Rough figures, taken from calculations and perturbed at random

According to approximate hybrid DFT (HSE06), an interstitial H atom adjacent to Sn at a substitutional site in Si has a binding energy (positive if bound) for neutral defects of 0.44 eV. According to approximate hybrid DFT (HSE06), substitutional P on the Si site adjacent to substitutional O on the C site in 4H-SiC (space group P63mc) has a binding energy (positive if bound) for O_C^• + P_Si^• -> (O_C–P_Si)^•• of 0.1 eV. At the approximate hybrid DFT (HSE06) level, substitutional Sn on the Hf site adjacent to substitutional C on the O site in monoclinic HfO2 (space group P21/c) shows a binding energy (positive if bound) for C_O^•••• + Sn_Hf^× -> (C_O–Sn_Hf)^•••• of 0.53 eV. According to approximate hybrid DFT (HSE06), substitutional Ti on the Al site adjacent to substitutional Hf on the Al site in AlN has a binding energy (positive if bound) for neutral defects of 1.36 eV. At the approximate hybrid DFT (HSE06) level, Al on Zr's site next to interstitial H in monoclinic ZrO2 (space group P21/c) shows a binding energy (positive if bound) for Al_Zr′ + H_i′ -> (Al_Zr–H_i)′′ of 0.11 eV. According to approximate hybrid DFT (HSE06), substitutional Ge on the Si site adjacent to substitutional Ga on the Si site in α-quartz SiO2 (space group P3221) has a binding energy (positive if bound) for Ga_Si′ + Ge_Si^× -> (Ga_Si–Ge_Si)′ of 0.18 eV. At the approximate hybrid DFT (HSE06) level, substitutional Li on the Mg site adjacent to substitutional B on the Mg site in MgO shows a binding energy (positive if bound) for B_Mg^• + Li_Mg′ -> (B_Mg–Li_Mg)^× of 1.05 eV.